Compound  Space group  Theory  Predicted energy band gap [eV]
orthorhombic TaMgIn2Se4  Pmn2_1, No. 31  ML-HSEsol  0.04
triclinic Cr2Zr2RbK3Se2S8  P1, No. 1  ML-HSE  0.97
orthorhombic CuLi3O2  Ibam, No. 72  ML-HSE  3.22
triclinic C2H6P2S6  P-1, No. 2  ML-HSE  3.52